- orthorhombic AlNiKF6 [Imma]: ML-DFT-HSE06 electronic polarizability 7.2 Å³ per formula unit